These calculated values have been blurred a little, so none is exact

Within approximate HSE06, the first-neighbour pair formed by N substituting for Si and In substituting for Si in diamond cubic Si is found to have a binding energy of the pair in charge state 0 of 1.54 eV.

Be on In's site next to Zn on In's site in zinc-blende InP was studied in approximate HSE06, where its fixed-charge binding energy (q = -2) equals -0.24 eV.

Within approximate HSE06, B on Mg's site next to Sc on Mg's site in rock-salt MgO is found to have a defect-pair binding energy for B_Mg(0) + Sc_Mg(+1) → B_Mg–Sc_Mg(+1) of 0.2 eV.

B on Si's site next to a vacancy of Si in 4H-SiC (P63mc) was studied in approximate HSE06 (remark: B_Si–v_Si can rearrange into a lower defect; v_Si can rearrange into a lower defect), where its stabilization energy of the pair in B_Si(-1) + v_Si(-2) → B_Si–v_Si(-3) equals -0.16 eV.